Estimates, from a fitted model

ML-estimated energy of formation [eV/atom]
Cu3S4I: -0.26
LaGe2Br7: -1.26
GdNiI5: -1.00
AuPt: 0.03
GdIO4: -1.94
P4Br4: -0.33
Cs4CdCl6 (R-3c): -2.08
AgPd2F5: -1.43